These calculated values have been blurred a little, so none is exact

approximate HSE06 run on 4H-SiC, interstitial F beside Be at a Si site (remark: Be_Si–F_i can rearrange into a lower defect) finished: binding energy (Fermi level at the conduction band's bottom) = -0.92 eV
approximate HSE06 run on monoclinic HfO2 (space group P21/c), Ca_Hf substitution next to a Cu atom at an interstitial site finished: pair binding energy for a Fermi level at the conduction band's bottom = 0.26 eV
approximate HSE06 run on β-Ga2O3, complex of N substituting for O and a Ga vacancy (remark: N_O–v_Ga(+1) can rearrange into a lower defect; N_O–v_Ga can rearrange into a lower defect) finished: energy of the +1/-3 transition above the valence band top = 3.04 eV
approximate HSE06 run on wurtzite GaN (space group P63mc), complex of substitutional O on the N sublattice and a S_N substitution finished: energy gain upon O_N(+1) + S_N(+1) → O_N–S_N(+2) = -0.63 eV